Learned estimates of DFT results for known or invented materials (not simulated directly):

formula & space group & case & method & remark & defect's formation energy in mid-gap, under the growth that favours it [eV] \\
\hline
Zn₂Al₂S₅ & I4̄m2, no. 119 & tin replacing zinc & an ML model of the study of a defect (r2SCAN, against HSE06's band edges, with one trapped carrier's self-interaction removed) & further charges may be stable & 1.32 \\